Output of a DFT surrogate for real and hypothetical materials

We ran ML-r²SCAN with HSE06's shift on amorphous Zn89Mo11 oxide (remark: a learned potential made the glass; this method failed a lab check) and found that its predicted Tauc bandgap Eg is 2.87 eV.